Output of a DFT surrogate for possibly hypothetical materials

Q: What does ML-r²SCAN+rVV10 give for Mg3CdSi8Se20 [P21]?
A: The hole effective mass is 3.7 m₀.

Q: What does ML-r²SCAN+U+rVV10 give for rhombohedral MnCd₂I₆ [R3̄]?
A: The hole effective mass is 1.80 m₀.

Task: estimate the ML-r²SCAN, averaged at 300 K, over all directions result for tetragonal Be₇GaSi₁₄Hg₇Ge₂As₂₉ [I4̄].
Answer: average hole effective mass 0.41 m₀

Task: estimate the ML-r²SCAN+rVV10 result for cubic Be₃As₂ [Ia3̄].
Answer: hole effective mass 0.34 m₀

Q: What does ML-r²SCAN+rVV10 give for H23C26Br2N3O5 [P-4]?
A: The hole effective mass is 13.2 m₀.

Q: What does ML-DFT (r2SCAN) give for monoclinic Ti₄La₂O₁₁ [C2/c]?
A: The hole effective mass is 5.9 m₀.

Q: What does ML-DFT (r2SCAN) give for Tm3Am3V4Sb2O24 [I-4m2]?
A: The hole effective mass is 30.2 m₀.

Q: What does ML-r²SCAN+rVV10 give for Ba16MgV7In8O40 [R3]?
A: The hole effective mass is 15.0 m₀.

Task: estimate the ML-DFT (r2SCAN) result for tetragonal YLa₂AsO₇ [P4/mmm].
Answer: hole effective mass 1.80 m₀

Q: What does ML-r²SCAN+rVV10 give for monoclinic SrGe₂I₆ [C2/m]?
A: The hole effective mass is 1.25 m₀.

Task: estimate the ML-HSE06 with spin-orbit coupling where it matters, averaged at 300 K, over all directions result for orthorhombic In₂MgCu₂S₅ [C222] (carriers: holes).
Answer: avg. m_h* at the HSE06 level 1.08 m₀

Q: What does ML-DFT (r2SCAN) give for monoclinic TiPaRbO₅ [C2/c]?
A: The hole effective mass is 2.43 m₀.